{"compound": "Ra2InGaO5", "space_group": "Imma", "system": "at 300 K", "method": "ML-r²SCAN", "isotopically pure lattice thermal conductivity [W/(m K)]": 1.82}